Learned estimates of DFT results for materials that may not exist (not simulated directly)

crystal	theory	remark	ΔVt [V]
stack with a mixed oxide of carbon (75%) and protactinium (25%) between amorphous SiO2 and amorphous HfO2	ML-DFT (r2SCAN)	a learned potential made the glass; this method failed a lab check; the HfO2 is largely crystalline	-0.517